Output of a DFT surrogate (not simulated directly).

According to ML-r2SCAN, a HfMo2/InAlP2(110) Schottky junction has an interfacial energy γ of 0.3 J m⁻². According to ML-r2SCAN, a Co2Si/Cd2SeTe(110) Schottky junction has an interfacial energy γ of 1.6 J m⁻².